| Compound | Space group | Theory | Remark | Result |
|---|---|---|---|---|
| Cs₂Li₄La₃H₁₂Br₃ | I4₁/a, #88 | ML-r2SCAN+rVV10 | - | bulk modulus 31 GPa |
| amorphous Hf43Ta32Ge25 oxide | - | ML-r2SCAN+rVV10 | a learned potential made the glass | mass density ρm 7.4 g/cm3 |